All values below are estimates from a machine-learned model of what the named method would give, not calculations or measurements. Some random noise has been added.

The ML-estimated HSE06 value of the binding energy of the complex (> 0 is attractive) for neutral defects for the (B_{La} + Mo_{La}) complex in hexagonal lanthanum oxide (P3̄m1) is about 0.5 eV.
[ML-estimated HSE06] The Eb for neutral pair from neutral constituents (positive if bound) for the Ti vacancy complexed with a Cr interstitial defect (V_Ti–Cr_i) in anatase TiO2 is 7.6 eV.
System: an extra Co atom between lattice sites at the interface of W on Ge(100) (remark: an idealized interface); functional: ML-estimated r2SCAN; interfacial segregation energy: -2.67 eV.
When a layer of Pt(001) on a substrate of LiNbO₃(112̄0) with 6.1 atoms of Zr per square nanometre sandwiched between them (remark: this method failed a lab check: a work of adhesion's change between two substrates) is treated with ML-estimated r2SCAN+rVV10, the work of separation (relaxed separated slabs minus the joined interface, per unit area, with the impurity on its preferred side) is about 2.18 J/m².
For interstitial W trapped by the vacancy-dopant cluster Sb2V in Si (elemental silicon), the ML-estimated HSE06 interstitial detachment energy (cost of moving the added interstitial far from the cluster, all species neutral) is 2.6 eV.
Evaluating the interface segregation energy (lowest-energy interface site minus semiconductor bulk site) for one F atom in an interstitial position at the Si(110) face beneath a layer of Ti₃Rh₅ (relaxed from COD 1523696) (remark: an idealized interface) with ML-estimated r2SCAN gives about -2.0 eV.
The ML-estimated r2SCAN number for the relaxed work of separation (impurity left on the energetically preferred surface) of the Pt(111)/AlF₃(011̄2) stack with F at a coverage of 0.95 ML between the layers (remark: not checked against measurements) is 0.3 J/m².
This section concerns NiAs₂ on Ge(100) with one W atom in an interstitial position at the interface (remark: an idealized interface), whose segregation energy per atom (most stable interface position minus a position inside the semiconductor) in ML-estimated r2SCAN is -3.0 eV.
Next is ZrSiO₄(101) covered first with a sheet density of 2.8e14 Cr atoms per cm² and then with Sn(100) (remark: not checked against measurements), where ML-estimated r2SCAN puts the relaxed work of separation (impurity left on the energetically preferred surface) at 1.1 J/m².
When B on a host lattice site located at the Ge(111)/Nb₃Ge (A15) boundary (remark: an idealized interface) is treated with ML-estimated r2SCAN, the minimum segregation energy (interface minus semiconductor interior, at the most favourable site) is -1.4 eV.
For the binding energy Eb (neutral defects, positive = bound) of the complex formed by As substituting for O and Be substituting for Al (As_O–Be_Al) in alpha-aluminum oxide, ML-estimated HSE06 yields 3.23 eV.
In ML-estimated r2SCAN, the separation energy per unit area (after relaxation, impurity kept on the side that minimizes the energy) associated with CoAl(110) deposited over Mn at 6.4 atoms per nm² on ε-TaN-structured TaN(112̄0) (remark: not checked against measurements) is about 2.4 J/m².
In ML-estimated r2SCAN, the segregation energy per atom (most stable interface position minus a position inside the semiconductor) associated with Al at an interstitial site at the SiGe(100) face beneath a layer of ErSi (remark: an idealized interface) is -3.0 eV.
[ML-estimated r2SCAN+rVV10] The work of separation (relaxed, with the impurity staying on whichever surface gives the lower energy) for β-gallia-structured Ga₂O₃(100) covered first with 1.1e15 N atoms per square centimetre and then with Co(0001) (remark: this method failed a lab check: a work of adhesion's change between two substrates) is 0.2 J/m².
For the pairing energy (neutral pair from neutral constituents, isolated defects minus complex) of a pair made of substitutional bromine on the silicon site and the cobalt interstitial in zinc blende Si₀.₅Ge₀.₅ (F4̄3m, an ordered alloy), ML-estimated HSE06 yields 1.52 eV.
Turning to the interface between TiN(001) and Nb₂O₅(111) containing C impurities at 9.9e14 cm⁻² (remark: not checked against measurements), the ML-estimated r2SCAN relaxed work of separation (impurity left on the energetically preferred surface) amounts to 0.1 J/m².
The ML-estimated HSE06 value of the binding energy (cost of moving the two defects far apart, all species neutral) for single-layer MoS₂ containing a single Mo vacancy and one Hf atom in place of a host Mo atom as nearest neighbours is 0.7 eV.
